Surrogate-model predictions

A nitrogen–potassium defect pair (N_O–Kᵢ) in α-aluminum oxide was studied in estimated HSE06 hybrid DFT (remark: shallow levels aren't counted), where its (+1/+2) double donor level above the valence band equals 1.05 eV.
Within ML-predicted HSE06 hybrid DFT, Ge on Si's site next to interstitial K in HfSiO4 (I41/amd) is found to have a binding energy E_b for Ge_Si′′ + Kᵢ• → (Ge_Si-Kᵢ)′ (positive if bound) of 1.57 eV.
An iron–manganese defect pair (Fe_Al–Mn_Al) in wurtzite aluminum nitride was studied in surrogate HSE06 hybrid DFT (remark: shallow levels aren't counted), where its (-2/-1) double acceptor level above the valence band equals 4.06 eV.
Pd migration by the interstitial mechanism in GaSb (F-43m) (zinc-blende, charge +2) was studied in ML-HSE06 hybrid DFT, where its migration barrier equals 0.75 eV.
Within estimated HSE06 hybrid DFT, F migration by the vacancy mechanism in GaAs (F-43m) (zinc-blende, on As's site, paired with a vacancy of As, charge -1) is found to have a migration barrier of 2.69 eV.
Bᵢ migration in β-gallium(III) oxide (C2/m, monoclinic) (singly negative) was studied in ML-predicted r2SCAN meta-GGA, where its migration barrier equals 1.63 eV.
Within ML-predicted r2SCAN meta-GGA, Heᵢ migration in tetragonal zirconium dioxide (P4₂/nmc, tetragonal) (net charge 0) is found to have a migration barrier of 1.3 eV.
Within estimated HSE06 hybrid DFT, a potassium–oxygen defect pair (K_Hf–Oᵢ) in monoclinic HZO (Pc, monoclinic) (an ordered alloy) is found to have a binding energy E_b for K_Hf• + Oᵢ× → (K_Hf-Oᵢ)• (positive if bound) of 1.67 eV.